Surrogate-model predictions for real and hypothetical materials (not first-principles results)

Task: estimate the ML-r2SCAN result for the (100) surface of BaTa2Cd4O10 (space group P21/c).
Answer: ionization potential 5.78 eV

Q: What does ML-r2SCAN give for a (010)-oriented surface of Cs1 In1 S3 Sr1 (space group Cmcm, no. 63)?
A: The ionization potential is 3.74 eV.

Task: estimate the ML-r2SCAN result for the (101) surface of LiHoGeO4 (space group Pnma) (remark: 4f levels left out).
Answer: ionization potential 5.81 eV

Task: estimate the ML-r2SCAN result for a (201)-oriented surface of N4 Na3 P1 Sr2 (space group P21/m, no. 11).
Answer: ionization potential 1.82 eV